Estimates for ideal, clean interfaces

According to surrogate r2SCAN+rVV10, I4/mmm WSi2(001) on I-42m V3S(100) has an ideal work of separation of 3.9 J m⁻².
According to surrogate r2SCAN+rVV10, tetragonal Pt2Si (112) covered by tetragonal Ta2Se (001) has an ideal work of separation of 0.8 J m⁻².
According to surrogate r2SCAN+rVV10, rhombohedral SrSn2As2 (0001) covered by cubic Ag (110) has an ideal work of separation of 1 J m⁻².
At the surrogate r2SCAN+rVV10 level, TiC (110) (rock salt type) with a RuAl (110) overlayer (remark: this method has passed no lab check, and failed one on pairs that react) shows an ideal work of separation of 4.6 J m⁻².
At the surrogate r2SCAN+rVV10 level, Pm-3m YMg(111) on Pmmn Ag3Sn(100) shows an ideal work of separation of 2.3 J m⁻².
At the surrogate r2SCAN+rVV10 level, orthorhombic BiInO3 (110) covered by cubic ThN (100) (remark: this method failed a lab check: work of separation) shows an ideal work of separation of 2.6 J m⁻².
At the surrogate r2SCAN+rVV10 level, orthorhombic ZrPtGe (001) covered by cubic ErAs (100) shows an ideal work of separation of 2 J m⁻².
According to surrogate r2SCAN+rVV10, cubic LaMg (110) covered by orthorhombic Pd2B (010) has an ideal work of separation of 3 J m⁻².